Estimates for ideal, clean interfaces

formula & theory & remark & work of separation [J/m²] \\
\hline
P63/mmc Zn(0001) on P63/mmc Mo2GaC(10-10) & surrogate r2SCAN+rVV10 & - & 1.77 \\
In(101) (I4/mmm) on Nb5Te4(110) (I4/m) & surrogate r2SCAN+rVV10 & - & 0.76 \\
P63/mmc Ti2GaC(10-10) on Cmcm YGe(001) & surrogate r2SCAN+rVV10 & - & 1.5 \\
LaMg2(111) (Fd-3m) on AgScO2(0001) (R-3m) & surrogate r2SCAN+rVV10 & this method failed a lab check: work of separation & 3.6 \\
CuI(11-20) (P63mc) on CuGaSe2(101) (I-42d) & surrogate r2SCAN+rVV10 & - & 0.36 \\
P63/mmc Hf(10-10) on P-31m Ta2N(10-10) & surrogate r2SCAN+rVV10 & - & 4.26 \\
SrAg5(11-21) (P6/mmm) on Al(111) (Fm-3m) & surrogate r2SCAN+rVV10 & - & 1.87 \\
TiAl(110) (P4/mmm) on Mo2N(100) (I41/amd) & surrogate r2SCAN+rVV10 & - & 4.28 \\
ScS(100) (Fm-3m) on LaCuO3(01-12) (R-3c) & surrogate r2SCAN+rVV10 & - & 5.21 \\
RuO2(110) (P42/mnm) on Pd(111) (Fm-3m) & surrogate r2SCAN+rVV10 & - & 1.83 \\
ZrTe5(010) (Cmcm) on Y2BiO2(101) (I4/mmm) & surrogate r2SCAN+rVV10 & - & 0.82 \\
CuZn(110) bonded to SiO2(101) (α-cristobalite type) & surrogate r2SCAN+rVV10 & this method failed a lab check: a work of adhesion's change between two substrates & 0.29 \\
ZnF2(101) (P42/mnm) on PdF4(100) (Fdd2) & surrogate r2SCAN+rVV10 & - & 1.21 \\
C(0001) (P63/mmc) on TiSi2(001) (Fddd) & surrogate r2SCAN+rVV10 & - & 0.36 \\
Mg(10-10) (P63/mmc) on NiB(010) (Cmcm) & surrogate r2SCAN+rVV10 & - & 2.26 \\
AlB2(10-12) (P6/mmm) on InSb(110) (F-43m) & surrogate r2SCAN+rVV10 & this method failed a lab check: work of separation & 0.95 \\
SrSn(010) (Cmcm) on Zr3AlN(010) (Cmcm) & surrogate r2SCAN+rVV10 & - & 1.71 \\
Pmmn CuTe(001) on Fm-3m NaCl(100) & surrogate r2SCAN+rVV10 & this method failed a lab check: work of separation & 0.18 \\
Ta6S(100) (C2/c) on GaP(110) (F-43m) & surrogate r2SCAN+rVV10 & this method failed a lab check: work of separation & 2.33 \\
V5Si3(101) (I4/mcm) on Nb3S4(10-10) (P63/m) & surrogate r2SCAN+rVV10 & - & 2.58 \\
Co(0001) (P63/mmc) on Si2N2O(010) (Cmc21) & surrogate r2SCAN+rVV10 & this method failed a lab check: work of separation & 2.33 \\
NbB2(10-11) (P6/mmm) on AlTi4N3(0001) (P63/mmc) & surrogate r2SCAN+rVV10 & - & 4.69 \\
Sr2NBr(0001) (R-3m) on Cs2TeBr6(111) (Fm-3m) & surrogate r2SCAN+rVV10 & - & 0.27 \\
Ru2Si(010) (Pnma) on KBr(110) (Fm-3m) & surrogate r2SCAN+rVV10 & this method failed a lab check: work of separation & 0.59 \\
Na2PtO2(010) (Immm) on NaF(100) (Fm-3m) & surrogate r2SCAN+rVV10 & - & 0.78 \\
CoGe2(111) (Cmce) on LaOF(001) (P4/nmm) & surrogate r2SCAN+rVV10 & this method failed a lab check: work of separation & 0.61 \\
Co2MnGa(100) (Fm-3m) on Co(10-10) (P63/mmc) & surrogate r2SCAN+rVV10 & - & 4.82 \\
WSi2(001) (I4/mmm) on Sr3SiO(010) (Pnma) & surrogate r2SCAN+rVV10 & this method failed a lab check: work of separation & 1.93 \\
P-3m1 Ti2O(0001) on P42/n Nb3Si(110) & surrogate r2SCAN+rVV10 & - & 4.61 \\
Ca(100) (Fm-3m) on PtSn(10-10) (P63/mmc) & surrogate r2SCAN+rVV10 & - & 2.01 \\
Cu(110) (Fm-3m) on Cr(110) (Im-3m) & surrogate r2SCAN+rVV10 & - & 3.55 \\
YZn(100) (Pm-3m) on NdS2(100) (P21/c) & surrogate r2SCAN+rVV10 & this method failed a lab check: work of separation & 1.96 \\